Properties predicted by machine learning (not simulated directly)

Calculations on K2SrFeF6 (space group P2_1/c) with ML-r²SCAN yield a crystallographic density Dx of 3.4 g cm⁻³. Calculations on Ba6Mg3Ge (space group P-62m) with ML-r²SCAN yield a B/G ratio of 2.1.